ML estimates for real and hypothetical materials (not calculations):

GaAs0.0625Sb0.9375–In0.25Ga0.75As0.4375Sb0.5625 heterointerface on InP(001) by ML-HSE06+SOC (remark: this method failed a lab check) → barrier height for holes going from GaAs0.0625Sb0.9375 to In0.25Ga0.75As0.4375Sb0.5625 0.25 eV
Al0.3125Ga0.6875As0.5Sb0.5–Al0.25Ga0.75Sb heterointerface on InAs0.625P0.375(001) by ML-HSE06+SOC (remark: this method failed a lab check) → barrier height for holes going from Al0.3125Ga0.6875As0.5Sb0.5 to Al0.25Ga0.75Sb -0.31 eV
In0.3125Ga0.6875As–Al0.6875Ga0.3125As0.125P0.875 heterointerface on GaAs(110) by ML-HSE06+SOC (remark: this method failed a lab check) → barrier height for holes going from In0.3125Ga0.6875As to Al0.6875Ga0.3125As0.125P0.875 0.84 eV
In0.25Ga0.75As0.6875Sb0.3125–Si0.46875Ge0.53125 heterointerface on InP(001) by ML-HSE06+SOC (remark: this method failed a lab check) → barrier height for holes going from In0.25Ga0.75As0.6875Sb0.3125 to Si0.46875Ge0.53125 -0.04 eV
Si0.21875Ge0.78125–Si heterointerface on InP(001) by ML-HSE06+SOC (remark: this method failed a lab check) → barrier height for holes going from Si0.21875Ge0.78125 to Si 0.42 eV
In0.1875Al0.8125As–In0.5Ga0.5As heterointerface on InP(001) by ML-HSE06+SOC (remark: this method failed a lab check) → barrier height for holes going from In0.1875Al0.8125As to In0.5Ga0.5As -0.35 eV
Zn0.1875Cd0.125Mg0.6875S–Zn0.1875Mg0.8125S0.3125Se0.4375Te0.25 heterointerface on InP(001) by ML-HSE06+SOC (remark: this method failed a lab check) → barrier height for holes going from Zn0.1875Cd0.125Mg0.6875S to Zn0.1875Mg0.8125S0.3125Se0.4375Te0.25 -0.91 eV
InP/In0.25Al0.75As0.5Sb0.5 on GaSb(001) by ML-HSE06+SOC (remark: this method failed a lab check) → barrier height for holes going from InP to In0.25Al0.75As0.5Sb0.5 -0.32 eV
In0.125Al0.875As0.5P0.5/GaAs on GaAs(001) by ML-HSE06+SOC (remark: this method failed a lab check) → barrier height for holes going from In0.125Al0.875As0.5P0.5 to GaAs -0.70 eV
In0.1875Ga0.8125As/Al0.9375Ga0.0625As on Si0.93Ge0.07(110) by ML-HSE06+SOC (remark: this method failed a lab check) → barrier height for holes going from In0.1875Ga0.8125As to Al0.9375Ga0.0625As 0.67 eV
In0.3125Ga0.6875P–Al0.9375Ga0.0625As heterointerface on GaAs(001) by ML-HSE06+SOC (remark: this method failed a lab check) → barrier height for holes going from In0.3125Ga0.6875P to Al0.9375Ga0.0625As 0.12 eV
InAs0.75P0.25–In0.6875Ga0.3125As0.5P0.5 heterointerface on InP(001) by ML-HSE06+SOC (remark: this method failed a lab check) → barrier height for holes going from InAs0.75P0.25 to In0.6875Ga0.3125As0.5P0.5 0.20 eV